Values estimated by a neural network for materials that may not exist.

ML-HSE06 + SOC run on junction between GaAs0.6875P0.1875Sb0.125 and Si0.53125Ge0.46875 grown on Si0.6875Ge0.3125(001) (remark: this method failed a lab check) finished: Ec(second layer) - Ec(first layer) = -0.21 eV
ML-HSE06 + SOC run on junction between In0.5Al0.5As and Zn0.6875Mg0.3125Se0.625Te0.375 grown on In0.5625Ga0.4375As0.3125P0.6875(001) (remark: this method failed a lab check) finished: Ec(second layer) - Ec(first layer) = 0.22 eV